TlBSe₂ in I4̄2d
functional: ML-r²SCAN
maximum g33 over all directions: 92 mV m/N

SrH₂TeO₂F₄ in Pmn2₁
functional: ML-r²SCAN
maximum g33 over all directions: 118 mV m/N

CdCaMgSb₂ in Cmc2₁
functional: ML-r2SCAN+rVV10 and r2SCAN
maximum g33 over all directions: 75 mV m/N

Cs₂S₂ in P6̄2m
functional: ML-r2SCAN+rVV10 and r2SCAN
maximum g33 over all directions: 66 mV m/N

Bi₂TiBO₆ in P1
functional: ML-r2SCAN+U and HSE06
maximum g33 over all directions: 151 mV m/N

SrCaAuBi in F4̄3m
functional: ML-r2SCAN+rVV10 and r2SCAN
maximum g33 over all directions: 7 mV m/N

Mg₄OSe₂S in P4̄m2
functional: ML-r2SCAN+rVV10 and r2SCAN
maximum g33 over all directions: 93 mV m/N

RbGeIO₆ in P6₃22
functional: ML-r²SCAN
maximum g33 over all directions: 0 mV m/N

GeTa2O6 in Cc
functional: ML-r²SCAN
maximum g33 over all directions: 23 mV m/N

Y₂CrSbO₈ in F222
functional: ML-r2SCAN+U and HSE06
maximum g33 over all directions: 17 mV m/N

Cd₂HgGeIr₆S₁₃ in I4̄2m
functional: ML-r²SCAN
maximum g33 over all directions: 15 mV m/N

CsLaSiSe4 in P21
functional: ML-r2SCAN+rVV10 and r2SCAN
maximum g33 over all directions: 97 mV m/N

AgCd₂AlS₄ in I4̄2m
functional: ML-r²SCAN
maximum g33 over all directions: 86 mV m/N

MgCdSb₄ in P2₁
functional: ML-r2SCAN+rVV10 and r2SCAN
maximum g33 over all directions: 19 mV m/N

Tb₃GaS₃O₃ in Cm
functional: ML-r²SCAN
maximum g33 over all directions: 30 mV m/N

Ir5GaS8 in F-43m
functional: ML-r2SCAN+U and HSE06
maximum g33 over all directions: 8 mV m/N

InHS in Pmn21
functional: ML-r2SCAN+rVV10 and r2SCAN
maximum g33 over all directions: 119 mV m/N

MgAl2SnP4 in I-4
functional: ML-r²SCAN
maximum g33 over all directions: 8 mV m/N

InAl₂P₃ in Cc
functional: ML-r²SCAN
maximum g33 over all directions: 3 mV m/N

MgZnS₂ in P3m1
functional: ML-r2SCAN+rVV10 and r2SCAN
maximum g33 over all directions: 92 mV m/N

LiGaSe₂ in I4̄2d
functional: ML-r²SCAN
maximum g33 over all directions: 27 mV m/N

Mn₆Mo₉W₅Se₁₀O₃₀ in P6̄m2
functional: ML-r2SCAN+rVV10 and r2SCAN
maximum g33 over all directions: 8 mV m/N

La2CrVO8 in F222
functional: ML-r2SCAN+U and HSE06
maximum g33 over all directions: 24 mV m/N

Mn2BeSiO4 in Pc
functional: ML-r²SCAN
maximum g33 over all directions: 78 mV m/N

BaSrLuBiO₆ in Pc
functional: ML-r²SCAN
maximum g33 over all directions: 9 mV m/N

K₃AgSn₄Se₆ in I222
functional: ML-r²SCAN
maximum g33 over all directions: 51 mV m/N

Cs₂ZnCl₄ in I4̄2m
functional: ML-r2SCAN+rVV10 and r2SCAN
maximum g33 over all directions: 104 mV m/N

RbNiIO6 in P6322
functional: ML-r²SCAN
maximum g33 over all directions: 5 mV m/N

SnCd₂O₃ in Cc
functional: ML-r²SCAN
maximum g33 over all directions: 177 mV m/N

B5C3N in P63mc
functional: ML-r²SCAN
maximum g33 over all directions: 14 mV m/N

AgIn₅S₈ in F4̄3m
functional: ML-r²SCAN
maximum g33 over all directions: 17 mV m/N

LiBeInSe₃ in Cm
functional: ML-r2SCAN+rVV10 and r2SCAN
maximum g33 over all directions: 40 mV m/N